{"compound": "amorphous Ge20Ga28Se41Te11", "method": "ML-HSE06", "remark": "a learned potential made the glass", "predicted E_g excluding tail states [eV]": 2.0}
{"compound": "non-crystalline Si24.9Al13.4O45N16.6", "method": "ML-HSE06", "remark": "a learned potential made the glass", "predicted band gap including tail states [eV]": 4.7}
{"compound": "non-crystalline silicon-tellurium-sulfur (25 at.% Si, 51 at.% Te and 24 at.% S)", "method": "ML-HSE06", "remark": "a learned potential made the glass", "predicted E_g excluding tail states [eV]": 2.0}
{"compound": "non-crystalline Si14.6Zr10.9La8.7Al2.2O55.9N7.6", "method": "ML-r2SCAN", "remark": "a learned potential made the glass", "predicted band gap including tail states [eV]": 3.5}
{"compound": "amorphous Sr46Ta37Sb17 oxide", "method": "ML-r2SCAN", "remark": "a learned potential made the glass", "predicted band gap including tail states [eV]": 3.9}
{"compound": "non-crystalline Si22.1Sc13.5O64.4", "method": "ML-HSE06", "remark": "a learned potential made the glass", "predicted band gap including tail states [eV]": 5.6}
{"compound": "non-crystalline gallium-silicon-tellurium-selenium (6 at.% Ga, 16 at.% Si, 18 at.% Te and 60 at.% Se)", "method": "ML-HSE06", "remark": "a learned potential made the glass", "predicted E_g excluding tail states [eV]": 2.0}
{"compound": "non-crystalline germanium-sulfur (26 at.% Ge and 74 at.% S)", "method": "ML-HSE06", "remark": "a learned potential made the glass", "predicted E_g excluding tail states [eV]": 3.2}
{"compound": "amorphous As20Te80", "method": "ML-r²SCAN+D3", "remark": "a learned potential made the glass", "predicted E_g excluding tail states [eV]": 0.9}
{"compound": "non-crystalline Si21.4Ta13.7O40.2N24.6", "method": "ML-HSE06", "remark": "a learned potential made the glass", "predicted band gap including tail states [eV]": 3.2}
{"compound": "non-crystalline gallium-arsenic-tellurium (22 at.% Ga, 10 at.% As and 68 at.% Te)", "method": "ML-r²SCAN+D3", "remark": "a learned potential made the glass", "predicted E_g excluding tail states [eV]": 1.0}
{"compound": "non-crystalline La36.7Si6O37.8N19.5", "method": "ML-r2SCAN", "remark": "a learned potential made the glass", "predicted band gap including tail states [eV]": 2.5}